These calculated values have been blurred a little, so none is exact

At the approximate HSE06 level, a complex of substitutional O on the Se sublattice and a H atom at an interstitial site in 2H-WSe2 (P63/mmc) shows a transition level above valence band (0/-1) of 1.07 eV.

According to approximate HSE06, the N-on-O substitution in the first coordination shell of a single F atom replacing O in MgO (Fm-3m) (remark: F_O–N_O(+4) may not be converged) has a transition level above valence band (+4/+2) of -0.78 eV.

At the approximate HSE06 level, the Be_Si-Be_Si complex in 4H-SiC (remark: Be_Si–Be_Si(0) may not be converged; Be_Si–Be_Si can rearrange into a lower defect) shows a location of ε(0/-1) above the valence band edge of 0.27 eV.

At the approximate HSE06 level, Cu on Ga's site next to a vacancy of As in zinc-blende GaAs (F-43m) shows a +1/-1 level, VBM-referenced of 0.79 eV.

At the approximate HSE06 level, a nearest-neighbor pair of nitrogen at an oxygen site and substitutional aluminum on the gallium sublattice in crystalline InGaZnO4, with Ga and Zn ordered in rows (remark: Al_Ga–N_O(+5) may not be converged; Al_Ga–N_O(+4) has rearranged away from the named sites; Al_Ga–N_O(+4) may not be converged) shows a ε(+5/+4) referenced to the valence band edge of 0.48 eV.

At the approximate HSE06 level, Al on B's site next to O on N's site in bulk hexagonal BN shows a ε(0/-1) − E_V of 3.66 eV.

At the approximate HSE06 level, Ge on Si's site next to interstitial H in β-Si3N4 (P63/m) shows a ε(+1/-1) − E_V of 3.51 eV.

At the approximate HSE06 level, a complex of substitutional platinum on the silicon sublattice and tin on the silicon site in silicon shows a 0/-1 level relative to the VBM of 0.9 eV.

At the approximate HSE06 level, zinc on the gallium site beside calcium substituting for gallium in beta-Ga2O3 shows a 0/-1 thermodynamic level (from VBM) of 0.7 eV.

According to approximate HSE06, the nearest-neighbour pair of Sr on the Zr sublattice and the Ge-on-Zr substitution in monoclinic ZrO2 (remark: the host may rearrange around Ge_Zr–Sr_Zr(+1); a lower state of Ge_Zr–Sr_Zr(+1) may be missing; the host may rearrange around Ge_Zr–Sr_Zr(0)) has a transition level above valence band (+1/0) of 0.94 eV.

At the approximate HSE06 level, Al substituting for Zr paired with a V_O vacancy in Hf0.5Zr0.5O2 in hafnia's polar orthorhombic form, with Hf and Zr in alternate (001) planes shows a transition level above valence band (+1/0) of 4.63 eV.

At the approximate HSE06 level, the In_Ga-V_N pair in hexagonal GaN shows a +1/0 ionization level above the VBM of 3.54 eV.

According to approximate HSE06, a nearest-neighbor pair of a vacancy on the N site and Li substituting for Al in wurtzite AlN has a transition level above valence band (+2/+1) of 0.55 eV.

At the approximate HSE06 level, the Zn_Sn-Zn_Sn pair in rutile SnO2 (P42/mnm) (remark: the host may rearrange around Zn_Sn–Zn_Sn(-1); the host may rearrange around Zn_Sn–Zn_Sn(-2)) shows a -1/-2 ionization level above the VBM of 1.96 eV.

At the approximate HSE06 level, Ag on Zn's site next to Li on Zn's site in zincite (ZnO) shows a transition level for 0/-1 relative to the VBM of 1.15 eV.

At the approximate HSE06 level, a nearest-neighbor pair of interstitial H and F replacing an O atom in α-Al2O3 shows a (+2/0) level measured from the valence band maximum of 4.93 eV.

According to approximate HSE06, an In vacancy beside a C_P substitution in ZB InP (remark: C_P–v_In(+1) can rearrange into a lower defect; C_P–v_In(0) can rearrange into a lower defect; C_P–v_In can rearrange into a lower defect) has a transition level above valence band (+1/0) of 0.79 eV.

At the approximate HSE06 level, a S_Ge substitution next to substitutional Si on the Ge sublattice in germanium shows a +1/0 ionization level above the VBM of 0.22 eV.

At the approximate HSE06 level, Ti on the Mo site paired with the S vacancy in bulk 2H-MoS2 shows a ε(0/-1) − E_V of 0.43 eV.

At the approximate HSE06 level, the Sn_Si-H_i pair in α-quartz SiO2 shows a transition level above valence band (+1/0) of 4.44 eV.

According to approximate HSE06, In on Sn's site next to N on O's site in litharge-type SnO has a 0/-1 level relative to the VBM of 0.31 eV.

According to approximate HSE06, the Zr_In-O_i complex in c-In2O3 has a E(+1/-1) − E_VBM of 2.06 eV.

At the approximate HSE06 level, a nearest-neighbor pair of a F interstitial and a La atom occupying a Ca site in alpha-CaF2 (remark: the host may rearrange around La_Ca–F_i(-1)) shows a transition level for 0/-1 relative to the VBM of 9.28 eV.

According to approximate HSE06, the V_Te-V_Te pair in zinc-blende CdTe (F-43m) has a (+4/+2) level measured from the valence band maximum of 0.91 eV.

At the approximate HSE06 level, a single Sc vacancy and Mg substituting for Sc on neighbouring sites in bixbyite Sc2O3 (remark: Mg_Sc–v_Sc(+2) can rearrange into a lower defect; the host may rearrange around Mg_Sc–v_Sc(+2); Mg_Sc–v_Sc(+1) can rearrange into a lower defect; the host may rearrange around Mg_Sc–v_Sc(+1)) shows a transition level above valence band (+2/+1) of -0.12 eV.

At the approximate HSE06 level, a complex of arsenic replacing a boron atom and a carbon atom occupying an arsenic site in zinc-blende BAs (remark: As_B–C_As(0) can rearrange into a lower defect; As_B–C_As can rearrange into a lower defect) shows a transition level above valence band (0/-1) of 1.43 eV.

At the approximate HSE06 level, Si on Y's site next to a vacancy of O in bixbyite Y2O3 shows an energy of the +1/-1 transition above the valence band top of 4.56 eV.

According to approximate HSE06, a single Al atom replacing Zn paired with a vacant Zn site at nearest-neighbour distance in zinc-blende ZnTe has a ε(0/-1) − E_V of 0 eV.

At the approximate HSE06 level, N on the S site next to a N_S substitution in 2H-WS2 (P63/mmc) (remark: N_S–N_S(-1) has its parts in two layers; N_S–N_S(-2) has its parts in two layers) shows a ε(-1/-2) − E_V of 0.51 eV.

At the approximate HSE06 level, strontium substituting for lanthanum paired with substitutional zirconium on the lanthanum sublattice in hexagonal La2O3 (remark: the host may rearrange around Sr_La–Zr_La(-1)) shows a ε(-1/-2) referenced to the valence band edge of 5.47 eV.

At the approximate HSE06 level, C on O's site next to Zr on Hf's site in polar orthorhombic HfO2 shows a +1/-2 level, VBM-referenced of 3.04 eV.

According to approximate HSE06, the nearest-neighbour pair of a vacancy on the O sublattice and a single Al atom replacing Si in zircon (ZrSiO4) has a thermodynamic charge transition level (+2/+1) from the valence band of 0.61 eV.